# Properties predicted by machine learning for materials that may not exist

We ran ML-DFT (r2SCAN) on Ca2CoIn2 (C2/m) and found that its imaginary part of the interband dielectric function at 3 eV is 8.
We ran ML-DFT (r2SCAN) on Pt2TiTaCa (#119) and found that its imaginary part of the interband dielectric function at 3 eV is 10.
When CuPdNiTi (#119) is calculated with ML-DFT (r2SCAN), the imaginary part of the interband dielectric function at 3 eV is 23.
When Ca2Ge4ReSi3 (P-4m2) is calculated with ML-DFT (r2SCAN), the imaginary part of the interband dielectric function at 3 eV is 18.
We ran ML-DFT (r2SCAN) on Mg2HfNbRh4 (P4/mmm) and found that its imaginary part of the interband dielectric function at 3 eV is 18.
We ran ML-DFT (r2SCAN) on YPt7Ge2 (I4/mmm) and found that its imaginary part of the interband dielectric function at 3 eV is 16.
We ran ML-DFT (r2SCAN) on RhScPb2P2O2 (#115) and found that its imaginary part of the interband dielectric function at 3 eV is 11.
When HfScSi6Ni18 (#12) is calculated with ML-DFT (r2SCAN), the imaginary part of the interband dielectric function at 3 eV is 12.
When Fe7Sc7Ac7Sb14P3 (#129) is calculated with ML-DFT (r2SCAN), the imaginary part of the interband dielectric function at 3 eV is 14.
When CuIrSr2B4 (#38) is calculated with ML-DFT (r2SCAN), the imaginary part of the interband dielectric function at 3 eV is 8.
When Ba4S2IBr (P2/m) is calculated with ML-r2SCAN+rVV10, the imaginary part of the interband dielectric function at 3 eV is 0.29.
We ran ML-DFT (r2SCAN) on CuPdSr (#74) and found that its imaginary part of the interband dielectric function at 3 eV is 9.
We ran ML-DFT (r2SCAN) on NiCuBa2N2 (#47) and found that its imaginary part of the interband dielectric function at 3 eV is 5.9.
We ran ML-DFT (r2SCAN) on Zn3Ni2Ti (#140) and found that its imaginary part of the interband dielectric function at 3 eV is 18.
We ran ML-DFT (r2SCAN) on Co3V4Mo2 (#164) and found that its imaginary part of the interband dielectric function at 3 eV is 28.
We ran ML-DFT (r2SCAN) on Al6TlPd5 (Pm-3m) and found that its imaginary part of the interband dielectric function at 3 eV is 10.
We ran ML-DFT (r2SCAN) on FeTa2Ge (#123) and found that its imaginary part of the interband dielectric function at 3 eV is 18.
We ran ML-DFT (r2SCAN) on NiZn2 (#139) and found that its imaginary part of the interband dielectric function at 3 eV is 15.
We ran ML-DFT (r2SCAN) on PdCoFe (#99) and found that its imaginary part of the interband dielectric function at 3 eV is 14.
When BiLa2Te (#129) is calculated with ML-r2SCAN+rVV10, the imaginary part of the interband dielectric function at 3 eV is 9.
We ran ML-DFT (r2SCAN) on Ti2C (#143) and found that its imaginary part of the interband dielectric function at 3 eV is 12.
We ran ML-DFT (r2SCAN) on RhSb2 (I4/mcm) and found that its imaginary part of the interband dielectric function at 3 eV is 21.
When In2LuYC2 (#99) is calculated with ML-DFT (r2SCAN), the imaginary part of the interband dielectric function at 3 eV is 9.
We ran ML-DFT (r2SCAN) on Ba4Al3Cu4Pd3 (Cccm) and found that its imaginary part of the interband dielectric function at 3 eV is 8.